# Machine-learning estimates for known or invented materials

* amorphous As22Ge13Si8Se34S23: ML-r²SCAN+D3 (remark: a learned potential made the glass) formation energy -0.20 eV/atom
* Sn2SiO4 (P2, No. 3): ML-r²SCAN+rVV10 hole mass 1.29 m_e
* Sc4Al11Rh9 (R-3m): ML-DFT (r2SCAN) formation energy -0.95 eV per atom
* Cu3TaSeS3 (R3m): ML-r²SCAN+rVV10 formation energy -0.68 eV per atom
* SnSbTe2Cl (C2/m, No. 12): ML-r²SCAN+rVV10 predicted band gap 0.47 eV
* amorphous Bi37Ti37La26 oxide: ML-r²SCAN+rVV10 (remark: a learned potential made the glass) density 6.56 g/cm³
* (Pr,V)Ox-inserted amorphous SiO2/HfO2 (inserted cations: 75% Pr, 25% V): ML-DFT (r2SCAN) (remark: a learned potential made the glass; this method failed a lab check; the HfO2 is largely crystalline) threshold shift -0.464 V
* Hf3Co6SiNi4O18 (Cc), Co migration by the vacancy mechanism, charge: 2, path: the easiest: ML-r²SCAN+U on a learned potential's paths migration barrier 1.05 eV